Compound & Space group & Case & Functional & Remark & Result \\
\hline
Zn2In2S & R-3m & - & ML-HSE & - & estimated band gap 0.00 eV \\
Ra2YPuO6 & Fm-3m & (100)-oriented surface & an ML model of the study of adsorption in HSE06 (starting from r²SCAN+rVV10's structures) & - & adsorption energy of S by HSE06 -0.03 eV \\
Mg6TiCu2Ag6 & P-1 & - & ML-r²SCAN & - & shear modulus 31.5 GPa \\
TlBi2O4H & P4/mmm & - & ML-r²SCAN & without LO-TO splitting & top optical phonon 2704 cm⁻¹ \\
amorphous Ta75Ga20Hf5 oxide & - & - & ML-r²SCAN+rVV10 & a learned potential made the glass & Young's modulus 92 GPa \\
SrCd3Ti2Sn2O12 & P1 & - & ML-HSE06, on the structure from HSEsol & - & electronic permittivity in HSE06 4.64 \\
amorphous 20.5Ga2O3-34.9GeO2-25.3TeO2-19.3SiO2 (mol%) & - & - & ML-r²SCAN with HSE06's shift & a learned potential made the glass; this method failed a lab check & estimated Tauc gap 4.24 eV \\
Sc2TiRh3 & Cmmm & - & ML-r²SCAN & - & plasma frequency 4.64 eV \\